Formula & Symmetry & Functional & Result \\
\hline
Ta$_5$Ru$_6$Rh & Immm & ML-DFT (r2SCAN) & estimated band gap 0.00 eV \\
Al31RhO48 & R3 & ML-hybrid DFT (HSE06) & estimated band gap 4.92 eV \\
K(110) on PbF2(111) (fluorite structure) & - & ML-r²SCAN+rVV10 with HSE06 band edges & electron barrier 0.90 eV \\
Zr$_2$Ti$_{12}$GaAg & Pm & ML-hybrid DFT (HSE06) & estimated band gap 0.00 eV \\